ML-DFT (r2SCAN) gives the (110) surface of Si2B2O7 in Pmn21 (from the bulk band edges) an ionization energy of 8.81 eV.
ML-hybrid DFT (HSE06) gives TiGeNOF9(001) in P2_12_12_1 (from the bulk band edges) an ionization energy of 11.34 eV.
ML-r2SCAN+U predicts that CuAgF3(001) in Cmcm (from the bulk band edges) has an ionization energy of 6.55 eV.
ML-DFT (r2SCAN) predicts that MgHfAs2O8(11-2) in C2/m (from the bulk band edges) has an ionization energy of 8.09 eV.
ML-hybrid DFT (HSE06) gives ZnSe2O7(1-20) in P-1 (from the bulk band edges) an ionization energy of 10.18 eV.
ML-DFT (r2SCAN) predicts that the (10-1) surface of ZrCu7Ag2Ge7F48 in P-1 (from the bulk band edges) has an ionization energy of 7.61 eV.
ML-hybrid DFT (HSE06) gives NiAg2Ba2O2Se2(103) in I4/mmm (from the bulk band edges) an ionization energy of 4.82 eV.
ML-hybrid DFT (HSE06) gives the (10-10) surface of LiVSeS in P63mc (from the bulk band edges) an ionization energy of 5.34 eV.
ML-r2SCAN+U predicts that Ni3Se4O10Cl2(30-1) in C2/m (from the bulk band edges) has an ionization energy of 6.87 eV.
ML-DFT (r2SCAN) gives ZnNiO2(100) in Pna2_1 (from the bulk band edges) an ionization energy of 5.54 eV.
ML-r2SCAN+rVV10 gives NaSbTe2(10-14) in R-3m (from the bulk band edges) an ionization energy of 4.70 eV.
ML-r2SCAN+rVV10 gives PaKS3(0001) in R-3 (from the bulk band edges) an ionization energy of 4.14 eV.
ML-DFT (r2SCAN) gives ZnAs2N4(10-11) in R-3 (from the bulk band edges) an ionization energy of 6.41 eV.
ML-DFT (r2SCAN) gives ULa2S5(011) in Pnma (from the bulk band edges) an ionization energy of 4.09 eV.
ML-hybrid DFT (HSE06) gives CrInO4Br(001) in C2/m (from the bulk band edges) an ionization energy of 8.34 eV.
ML-hybrid DFT (HSE06) gives TlKO2(10-14) in R-3m (from the bulk band edges) an ionization energy of 5.24 eV.
ML-DFT (r2SCAN) predicts that SnRbF3(11-20) in R-3 (from the bulk band edges) has an ionization energy of 5.75 eV.
ML-hybrid DFT (HSE06) gives the (201) surface of Bi2MgO6 in P42/mnm (from the bulk band edges) an ionization energy of 7.96 eV.
ML-r2SCAN+U predicts that Bi3Ni4CuDy3O14(001) in P-4m2 (from the bulk band edges) (remark: 4f levels left out) has an ionization energy of 4.33 eV.
ML-DFT (r2SCAN) predicts that Sr2CuV2O8(001) in C2/m (from the bulk band edges) has an ionization energy of 5.86 eV.
ML-hybrid DFT (HSE06) predicts that magnesium germanium diarsenide(110) in I-42d (from the bulk band edges) has an ionization energy of 5.32 eV.
ML-r2SCAN+U+rVV10 gives NiBeAs2O7(011) in P1 (from the bulk band edges) an ionization energy of 8.86 eV.
ML-hybrid DFT (HSE06) predicts that Ta6SrO16(210) in P2_13 (from the bulk band edges) has an ionization energy of 8.56 eV.
ML-DFT (r2SCAN) gives the (001) surface of RaZrCl6 in Cmme (from the bulk band edges) an ionization energy of 7.68 eV.
ML-r2SCAN+rVV10 gives AlCd2AgTe4(110) in C2/c (from the bulk band edges) an ionization energy of 5.35 eV.
ML-hybrid DFT (HSE06) predicts that BeGeN2(10-1) in P2_1/c (from the bulk band edges) has an ionization energy of 6.76 eV.
ML-hybrid DFT (HSE06) predicts that LuK3Si3O9(110) in Pmn2_1 (from the bulk band edges) has an ionization energy of 6.41 eV.
ML-hybrid DFT (HSE06) gives the (111) surface of KTlGe2Te3 in P213 (from the bulk band edges) an ionization energy of 4.79 eV.
ML-r2SCAN+rVV10 gives the (11-20) surface of Pt4ZnSe5 in R3m (from the bulk band edges) an ionization energy of 5.50 eV.
ML-hybrid DFT (HSE06) predicts that the (11-1) surface of Zn7O6S in C2 (from the bulk band edges) has an ionization energy of 6.84 eV.
ML-r2SCAN+U gives SnMnMgO4(010) in Cmcm (from the bulk band edges) an ionization energy of 6.36 eV.
ML-r2SCAN+rVV10 predicts that CaSn3Te6PtPb3(11-20) in R-3 (from the bulk band edges) has an ionization energy of 4.47 eV.